Machine-learning estimates, not calculations

According to surrogate HSE06 hybrid DFT, a vacancy of S next to interstitial Cl in 2H-WS2 (P63/mmc) (remark: shallow levels aren't counted) has a (-/0) charge transition level above the VBM of 1.08 eV.
At the ML-HSE06 hybrid DFT level, the O(i)-P(N) associate in wurtzite AlN (P63mc, #186) (remark: shallow levels aren't counted) shows a (0/+) charge transition level above the VBM of 1.6 eV.
At the ML-predicted HSE06 hybrid DFT level, the Cr(i)-Ta(Si) associate in zinc-blende SiGe (F-43m, #216) (ordered alloy phase) (remark: shallow levels aren't counted) shows a (-/0) charge transition level above the VBM of 1.1 eV.
According to ML-predicted HSE06 hybrid DFT, the Sr(Hf)-Al(Zr) associate in HfZrO4 (Pc, #7) (ordered alloy phase) (remark: shallow levels aren't counted) has a (0/+) charge transition level above the VBM of 0.73 eV.
According to ML-predicted HSE06 hybrid DFT, the C(O)-Be(Hf) associate in hafnon (HfSiO4) (remark: shallow levels aren't counted) has a (+/2+) charge transition level above the VBM of 3.27 eV.
According to ML-HSE06 hybrid DFT, the Ni(i)-Si(As) associate in cubic BAs (F-43m, #216) (remark: shallow levels aren't counted) has a (-/0) charge transition level above the VBM of 0.21 eV.
At the ML-HSE06 hybrid DFT level, Sn on Ca's site next to a vacancy of F in CaF2 (Fm-3m) (remark: shallow levels aren't counted) shows a (-/0) charge transition level above the VBM of 7.53 eV.
According to surrogate HSE06 hybrid DFT, the B(In)-As(In) associate in zinc-blende InP (remark: shallow levels aren't counted) has a (0/+) charge transition level above the VBM of 0.85 eV.
According to estimated HSE06 hybrid DFT, Sn on Cu's site next to interstitial H in Cu2O (Pn-3m) (remark: shallow levels aren't counted) has a (0/+) charge transition level above the VBM of 0.69 eV.
According to ML-HSE06 hybrid DFT, the Ti(Al)-Be(Al) associate in α-Al2O3 (R-3c, #167) (remark: shallow levels aren't counted) has a (+/2+) charge transition level above the VBM of 0.47 eV.
According to ML-HSE06 hybrid DFT, the Na(i)-Li(Ga) associate in monoclinic Ga2O3 (remark: shallow levels aren't counted) has a (+/2+) charge transition level above the VBM of 0.61 eV.
According to ML-estimated HSE06 hybrid DFT, the Co(i)-Hf(Zr) associate in monoclinic ZrO2 (P21/c, #14) (remark: shallow levels aren't counted) has a (+/2+) charge transition level above the VBM of 2.68 eV.
According to estimated HSE06 hybrid DFT, the Sc(Si)-Ge(Si) associate in α-quartz SiO2 (P3221, #154) (remark: shallow levels aren't counted) has a (0/+) charge transition level above the VBM of 0.36 eV.
According to surrogate HSE06 hybrid DFT, the F(O)-C(Sn) associate in rutile SnO2 (remark: shallow levels aren't counted) has a (+/2+) charge transition level above the VBM of 0.25 eV.
According to surrogate HSE06 hybrid DFT, a complex of a vanadium interstitial and boron at the silicon position in beta-Si3N4 (P63/m, #176) (remark: shallow levels aren't counted) has a (+/2+) charge transition level above the VBM of 0.11 eV.
At the ML-HSE06 hybrid DFT level, the H(i)-Co(i) associate in wurtzite BeO (P63mc, #186) (remark: shallow levels aren't counted) shows a (+/2+) charge transition level above the VBM of 4.19 eV.
According to estimated HSE06 hybrid DFT, the V(O)-I(O) associate in sinoite (Si2N2O) (remark: shallow levels aren't counted) has a (2-/-) charge transition level above the VBM of 6.1 eV.
At the ML-predicted HSE06 hybrid DFT level, the Cu(i)-Al(Ga) associate in wurtzite GaN (remark: shallow levels aren't counted) shows a (+/2+) charge transition level above the VBM of 0.58 eV.
At the surrogate HSE06 hybrid DFT level, Ti on Hf's site next to interstitial Na in monoclinic HfO2 (P21/c) (remark: shallow levels aren't counted) shows a (0/+) charge transition level above the VBM of 3.37 eV.
At the ML-estimated HSE06 hybrid DFT level, the Ge(Zn)-Cl(Se) associate in zinc-blende ZnSe (F-43m, #216) (remark: shallow levels aren't counted) shows a (+/3+) charge transition level above the VBM of 0.61 eV.
At the estimated HSE06 hybrid DFT level, a complex of a vanadium interstitial and a manganese interstitial in cubic diamond (C) (remark: shallow levels aren't counted) shows a (-/0) charge transition level above the VBM of 5.25 eV.
According to ML-HSE06 hybrid DFT, the C(i)-Se(N) associate in h-BN (P63/mmc, #194) (remark: shallow levels aren't counted) has a (0/+) charge transition level above the VBM of 2.19 eV.
At the ML-HSE06 hybrid DFT level, the Au(C)-Al(Si) associate in zinc-blende SiC (remark: shallow levels aren't counted) shows a (-/0) charge transition level above the VBM of 1.44 eV.
According to estimated HSE06 hybrid DFT, C on O's site next to Sc on In's site in bixbyite In2O3 (Ia-3) (remark: shallow levels aren't counted) has a (2+/4+) charge transition level above the VBM of 2.21 eV.
At the ML-estimated HSE06 hybrid DFT level, the Mg(Y)-Al(Y) associate in cubic Y2O3 (Ia-3, #206) (remark: shallow levels aren't counted) shows a (-/0) charge transition level above the VBM of 1.28 eV.
According to surrogate HSE06 hybrid DFT, C on Sb's site next to a vacancy of Sb in zinc-blende GaSb (F-43m) (remark: shallow levels aren't counted) has a (2-/0) charge transition level above the VBM of 0.6 eV.
At the estimated HSE06 hybrid DFT level, the Sc(Ce)-Be(Ce) associate in ceria (CeO2) (remark: shallow levels aren't counted) shows a (0/+) charge transition level above the VBM of 0.98 eV.
At the surrogate HSE06 hybrid DFT level, the Y(Zn)-N(O) associate in wurtzite ZnO (remark: shallow levels aren't counted) shows a (+/4+) charge transition level above the VBM of 0 eV.
At the surrogate HSE06 hybrid DFT level, S on Si's site next to interstitial Ni in diamond cubic Si (Fd-3m) (remark: shallow levels aren't counted) shows a (+/2+) charge transition level above the VBM of 0.39 eV.
At the estimated HSE06 hybrid DFT level, Si on Ge's site next to interstitial N in diamond-cubic Ge (Fd-3m) (remark: shallow levels aren't counted) shows a (0/+) charge transition level above the VBM of 0.28 eV.
According to ML-predicted HSE06 hybrid DFT, the V(O)-Be(Zn) associate in InGaZnO4 (P2/m, #10) (ordered alloy phase) (remark: shallow levels aren't counted) has a (0/2+) charge transition level above the VBM of 2.81 eV.
According to ML-estimated HSE06 hybrid DFT, the Y(Ge)-Mg(Ge) associate in rutile GeO2 (P42/mnm, #136) (remark: shallow levels aren't counted) has a (-/0) charge transition level above the VBM of 1.04 eV.